Compound & Space group & Method & Shear modulus [GPa] \\
\hline
K2AgGaF6 & Fm-3m & ML-r²SCAN & 15 \\
Bi2B4Te3S9O6 & P2/m & ML-r2SCAN+rVV10 & 18 \\